Machine-learning estimates for real and hypothetical materials (not calculations).

ML-r2SCAN+rVV10 predicts that a-Al2O3-SiO2-La2O3 (43.2 mol% Al2O3 and 8.3 mol% La2O3, balance SiO2) (remark: a learned potential made the glass) has a modulus of elasticity in tension of 102 GPa.
ML-r2SCAN+rVV10 predicts that a-Nb56Se41Zn3 (remark: a learned potential made the glass) has a modulus of elasticity in tension of 87 GPa.
ML-r2SCAN+rVV10 gives amorphous Si43Ge12Ag17Te28 (remark: a learned potential made the glass) a modulus of elasticity in tension of 54 GPa.
ML-r2SCAN+rVV10 gives a-MgO-Ta2O5-ZrO2-B2O3 (24.5 mol% ZrO2, 16.6 mol% Ta2O5 and 6.1 mol% B2O3, balance MgO) (remark: a learned potential made the glass) a modulus of elasticity in tension of 115 GPa.
ML-r2SCAN+rVV10 gives amorphous Te56Ge20Al16Sn8 oxide (remark: a learned potential made the glass) a modulus of elasticity in tension of 56 GPa.
ML-DFT-r2SCAN gives Co69Y16Fe15 metallic glass (remark: a learned potential made the glass; the modulus is about 15% above a fully relaxed glass's) a modulus of elasticity in tension of 108 GPa.
ML-DFT-r2SCAN predicts that a-C57Ca21Ir13Si9 (remark: a learned potential made the glass; the modulus is about 15% above a fully relaxed glass's) has a modulus of elasticity in tension of 81 GPa.
ML-r2SCAN+rVV10 predicts that amorphous C44Al23Nb17Zr16 oxide (remark: a learned potential made the glass) has a modulus of elasticity in tension of 67 GPa.
ML-r2SCAN+rVV10 predicts that a-Te83Se8Ti5Sb4 (remark: a learned potential made the glass) has a modulus of elasticity in tension of 19.8 GPa.
ML-r2SCAN+rVV10 predicts that a-Y2O3-HfO2-ZrO2 (42.9 mol% HfO2 and 14.3 mol% ZrO2, balance Y2O3) (remark: a learned potential made the glass) has a modulus of elasticity in tension of 125 GPa.
ML-DFT-r2SCAN predicts that La37Ni34B29 metallic glass (remark: a learned potential made the glass; the modulus is about 15% above a fully relaxed glass's) has a modulus of elasticity in tension of 52.5 GPa.
ML-r2SCAN+rVV10 gives amorphous Sb40Ag31Se29 (remark: a learned potential made the glass) a modulus of elasticity in tension of 35.3 GPa.
ML-r2SCAN+rVV10 gives amorphous Sn37Ga26In20Ir17 oxide (remark: a learned potential made the glass) a modulus of elasticity in tension of 116 GPa.
ML-r2SCAN+rVV10 gives a-Ta2O5-BaO (41.8 mol% Ta2O5, balance BaO) (remark: a learned potential made the glass) a modulus of elasticity in tension of 57 GPa.
ML-r2SCAN+rVV10 predicts that a-Al2O3-SnO2-SiO2-In2O3 (29.7 mol% Al2O3, 20.7 mol% SiO2 and 8.3 mol% In2O3, balance SnO2) (remark: a learned potential made the glass) has a modulus of elasticity in tension of 126 GPa.
ML-r2SCAN+rVV10 predicts that a-Si0.4N0.55H0.05 (mass density 2.957 g cm⁻³) (remark: a learned potential made the glass) has a modulus of elasticity in tension of 258 GPa.
ML-r2SCAN+rVV10 predicts that a-Sn37Se31Te27In5 (remark: a learned potential made the glass) has a modulus of elasticity in tension of 24.8 GPa.
ML-r2SCAN+rVV10 predicts that a-Si0.11B0.56C0.33 (mass density 2.527 g cm⁻³) (remark: a learned potential made the glass) has a modulus of elasticity in tension of 302 GPa.
ML-r2SCAN+rVV10 predicts that a-HfO2-TeO2 (48 mol% TeO2, balance HfO2) (remark: a learned potential made the glass) has a modulus of elasticity in tension of 75 GPa.
ML-r2SCAN+rVV10 gives a-B2O3-La2O3 (35 mol% La2O3, balance B2O3) (remark: a learned potential made the glass) a modulus of elasticity in tension of 67 GPa.
ML-r2SCAN+rVV10 predicts that a-Si0.45Sr0.32Zr0.23O0.7N0.65 (remark: a learned potential made the glass) has a modulus of elasticity in tension of 98 GPa.
ML-DFT-r2SCAN predicts that Ti82B18 metallic glass (remark: a learned potential made the glass; the modulus is about 15% above a fully relaxed glass's) has a modulus of elasticity in tension of 117 GPa.
ML-r2SCAN+rVV10 gives amorphous B50Y32Zr12Pd6 oxide (remark: a learned potential made the glass) a modulus of elasticity in tension of 85 GPa.
ML-r2SCAN+rVV10 gives a-SiO2-P2O5-SrO-BaO (15.6 mol% P2O5, 13.9 mol% SrO and 5.8 mol% BaO, balance SiO2) (remark: a learned potential made the glass) a modulus of elasticity in tension of 52.2 GPa.
ML-DFT-r2SCAN predicts that Fe86W9Ta5 metallic glass (remark: a learned potential made the glass; the modulus is about 15% above a fully relaxed glass's) has a modulus of elasticity in tension of 155 GPa.
ML-r2SCAN+rVV10 gives amorphous Sn80Sr20 oxide (remark: a learned potential made the glass) a modulus of elasticity in tension of 103 GPa.
ML-DFT-r2SCAN gives Ta48Al32Nb20 metallic glass (remark: a learned potential made the glass; the modulus is about 15% above a fully relaxed glass's) a modulus of elasticity in tension of 153 GPa.
ML-r2SCAN+rVV10 predicts that a-Si0.82Zr0.12B0.06O0.85N0.75 (remark: a learned potential made the glass) has a modulus of elasticity in tension of 140 GPa.
ML-r2SCAN+rVV10 gives amorphous Nb88Ni12 oxide (remark: a learned potential made the glass) a modulus of elasticity in tension of 68 GPa.
ML-r2SCAN+rVV10 gives a-GeO2-Ga2O3-WO3-ZnO (23.5 mol% WO3, 20 mol% ZnO and 17.6 mol% Ga2O3, balance GeO2) (remark: a learned potential made the glass) a modulus of elasticity in tension of 58 GPa.
ML-r2SCAN+rVV10 gives amorphous BaO-doped Al2O3 (16.5 mol% BaO) (remark: a learned potential made the glass) a modulus of elasticity in tension of 129 GPa.
ML-r2SCAN+rVV10 gives amorphous Ga17La11Te72 (remark: a learned potential made the glass) a modulus of elasticity in tension of 24.5 GPa.